Values estimated by a neural network (not first-principles results).

Task: estimate the ML-r²SCAN result for KHf₂(AsO₄)₃ (space group Cc) (for T = 300 K).
Answer: phonon thermal diffusivity D_ph 0.44 mm²/s

Q: What does ML-r²SCAN+rVV10 give for Ta₂Cu₅NiSe₉ (space group Pm)?
A: The lattice vibrational free energy at 600 K is -175 meV/atom.

Q: What does ML-r²SCAN give for Ca₃Pd₃In (space group Cmcm)?
A: The density of states at the Fermi energy is 0.445 per eV per atom.

Task: estimate the ML-r²SCAN result for Sr₃Sc₂WO₉ (space group P3̄m1).
Answer: infrared intensity I_IR of the strongest IR-active phonon 4318 km/mol

Q: What does ML-r²SCAN+rVV10 give for Mn₆Nb₅Te₄S₁₅ (space group P321)?
A: The spontaneous magnetization is 0.016 T.

Q: What does ML-r²SCAN with HSE06 band edges give for a substitutional F impurity at the S site in Zn₅Se₄S (space group R3m) (under the most favorable growth conditions for the defect) (remark: further charges may be stable)?
A: The formation energy (charge -1, Fermi level at VBM) is 3.60 eV.

Q: What does ML-r²SCAN give for La₅Al₂In₈Ga₄Cu₂Au₆ (space group P4̄m2)?
A: The reflectivity at 650 nm is 57.5 %.

Task: estimate the ML-r²SCAN shifted to the HSE06 gap result for Ca₄AlNbO₈ (space group P1).
Answer: direct absorption coefficient at 589 nm 0.0 per μm

Q: What does ML-r²SCAN give for Mg₄Zn₅Cu₂Pd₆ (space group Fd3̄m)?
A: The abs. cross section per particle volume (small sphere in water, 700–1350 nm) is 2.57 μm²/μm³.

Q: What does ML-r²SCAN give for Ba₃NiZn₂ (space group Cmcm)?
A: The net magnetic moment μ is 0.001 μB/atom.

Task: estimate the ML-r²SCAN result for ScCo₂Sb (space group Pmma).
Answer: absorptive part of the interband relative permittivity at 5 eV 8.7

Task: estimate the ML-r²SCAN+rVV10 result for ScTiTe₄ (space group P2/m).
Answer: E_form (SOC) -0.97 eV/atom